These calculated values have been blurred a little, so none is exact.

System: In0.5Al0.5P on (001) In0.5Ga0.5P with Sb substitution for P at the interface (1.55×10¹⁴ cm⁻²); functional: approximate HSE; segregation energy from bulk In0.5Al0.5P: about -0.2 eV.
With approximate PBE0, the trap level Et − Ev (0/+) for the lutetium–titanium complex (Lu_{Hf}–Ti_{Hf}) in monoclinic hafnium dioxide is about 0.53 eV.
The value we adopt for the approximate r²SCAN upper limit on E_mig for 3D diffusion of migration of the fluorine interstitial in 4H-silicon carbide (No. 186, charge state -1) is 3.7 eV.
For the binding energy Eb (positive means attraction) for neutral defects for C on Si's site next to a vacancy of Si in diamond cubic Si (Fd-3m), the approximate HSE value is about 0.5 eV.
The approximate r2SCAN+rVV10 with HSE06 band edges functional places the Ec(film) - Ec(substrate) for tetragonal Bi2O2Se(103) on a cubic GaP(110) substrate at about -1.4 eV.
Going by approximate HSE06 with spin–orbit coupling, the Ec(second layer) - Ec(first layer) for the GaAs/In0.1875Al0.5Ga0.3125As0.4375P0.5625 heterojunction on GaAs(001) should be about 0.08 eV.
Our approximate HSE estimate of the energy barrier for three-dimensional migration for migration of the chlorine interstitial in garnet Y3Al5O12 (No. 230, charge state +1) is 1.27 eV.
Approximate HSE puts the binding energy Eb (positive means attraction) for (As_{C}-S_{C})^••• from As_{C}^• + S_{C}^•• for the arsenic–sulfur complex (As_{C}–S_{C}) in C (carbon) (No. 227) (remark: As_C–S_C(+3) may not be converged) at about -3.2 eV.
For a system consisting of cubic ZrN(100) deposited on trigonal SnS2(0001) (remark: this method failed a lab check: work of separation), the approximate r2SCAN+rVV10 interfacial work of separation is 2.2 J m⁻².
Property: binding energy Eb (positive means attraction) for neutral defects; system: the arsenic–sulfur complex (As_{Si}–S_{Si}) in Si (silicon); approximate HSE value: about 0.91 eV.
Here the Ev(film) - Ev(substrate) for orthorhombic Sr2Nb2O7(010) on a cubic Ge(110) substrate is given by approximate r2SCAN+rVV10 with HSE06 band edges as about -3.8 eV.
Density functional theory with approximate HSE06 with spin–orbit coupling puts the change in electron Schottky barrier height for the indium impurity in a cavity of the amorphous Ti0.50(Si,Ge)0.50 overlayer at its contact with the Si0.5Ge0.5 substrate (site 3, neighbouring 4 Ti, 3 Ge and 3 Si, sample 17) at about -0.05 eV.
The entry for v_{Mo}-mediated Ga_{Mo} diffusion in Mo (molybdenum) records the approximate r²SCAN dopant–vacancy binding energy (positive for a bound pair) as about 0.25 eV.
When v_{C}-mediated O_{C} diffusion in 4H-silicon carbide (No. 186, charge state +2) is treated with approximate r²SCAN, the 2D migration barrier in the (0 0 1) plane is 3.8 eV.
